# Approximate values from a learned model for real and hypothetical materials (not first-principles results)

| Formula | Space group | Method | Resistivity times mean free path along best axis [×10⁻¹⁶ Ω m²] |
|---|---|---|---|
| Nb3CrZn2 | P4/mmm | ML-r²SCAN | 12.2 |
| Y<sub>8</sub>GeSe<sub>3</sub>S<sub>3</sub> | #186 | ML-r²SCAN | 29.6 |
| LiCa4GaNi8Pt10 | C2 | ML-r²SCAN | 17.5 |
| HfAlIr<sub>2</sub> | #123 | ML-r²SCAN | 7.0 |
| HfZrSnN | P-6m2 | ML-r²SCAN | 9.8 |
| La<sub>3</sub>Ag<sub>4</sub>In<sub>7</sub> | #12 | ML-r²SCAN | 18.5 |
| Ho<sub>5</sub>TiIn<sub>2</sub>Ga<sub>3</sub> | #10 | ML-r²SCAN | 31.7 |
| CrNb2B4 | Immm | ML-r²SCAN | 12.9 |